Machine-learning estimates for known or invented materials (not simulated directly):

MoLuO4 in No. 15, V_Lu migration, ion charge: 3, path: the easiest | ML-r2SCAN+U on a learned potential's paths | migration energy ΔEm: 3.27 eV
Sc4Au3AgO8 in No. 194, V_Au migration, ion charge: 2, path: the easiest | ML-HSE06 on a learned potential's paths | migration energy ΔEm: 0.94 eV
HfCdB in P-3m1, B migration by the vacancy mechanism, path: the easiest | ML-r2SCAN on a learned potential's paths | migration energy ΔEm: 2.33 eV
FrGe2 in No. 194, Ge_i migration, path: the easiest | ML-r2SCAN on a learned potential's paths | migration energy ΔEm: 0.33 eV
Rh3MnK3S8 in No. 166, Rh_i migration, ion charge: 1, path: the easiest | ML-r2SCAN on a learned potential's paths | migration energy ΔEm: 1.04 eV
Hg4Mg12TeSe12S3 in No. 155, Hg_i migration, ion charge: 2, path: the easiest | ML-HSE06 on a learned potential's paths | migration energy ΔEm: 0.50 eV
titanium monosilicide in No. 63, Si_i migration, path: the easiest | ML-r2SCAN on a learned potential's paths | migration energy ΔEm: 0.86 eV
LiAl3As2Te2 in P-4m2, Li migration by the vacancy mechanism, charge: 1, path: the easiest | ML-HSE06 on a learned potential's paths | migration energy ΔEm: 0.68 eV
PaMn2AcO8 in No. 82, O_i migration, path: the easiest | ML-r2SCAN+U on a learned potential's paths | migration energy ΔEm: 1.00 eV
ZrMg6O8 in No. 225, V_Mg migration, ion charge: 2, path: the easiest | ML-HSE06 on a learned potential's paths | migration energy ΔEm: 1.00 eV
calcium difluoride in No. 141, V_Ca migration, ion charge: 2, path: the easiest | ML-HSE06 on a learned potential's paths | migration energy ΔEm: 1.15 eV
neodymium sesquitelluride in No. 70, Nd_i migration, ion charge: 3, path: the easiest | ML-HSE06 on a learned potential's paths | migration energy ΔEm: 1.71 eV